Machine-learning estimates, not calculations

When a single Ta atom replacing Hf immediately neighbouring C occupying one Hf site in HfO2 in Pca21 is calculated with estimated HSE06, the reaction energy gain for C_Hf(0) + Ta_Hf(+1) → C_Hf–Ta_Hf(+1) is 0.65 eV.